Surrogate-model predictions

With ML-r²SCAN+rVV10, we obtain for Pbcn AlTaO4(001) on R-3m NaRhO2(0001) a work of separation per unit area of 0.97 J/m^2.
Calculations on a monoclinic tantalum ditelluride (20-1)/trigonal thulium oxysulfide (0001) stack with ML-r²SCAN+rVV10 (remark: this method failed a lab check: work of separation) yield a work of separation per unit area of 0.45 J/m^2.
With ML-r²SCAN+rVV10, we obtain for a cubic MgAu(110)/cubic zinc selenide (110) stack (remark: this method failed a lab check: work of separation) a work of separation per unit area of 0.83 J/m^2.
Calculations on platinum(001) in contact with Ti-terminated Ti$_{2}$AlC(0001) (211 MAX structure) with ML-r²SCAN+rVV10 (remark: this method has passed no lab check, and failed one on pairs that react) yield an interface separation energy of 6.88 J/m^2.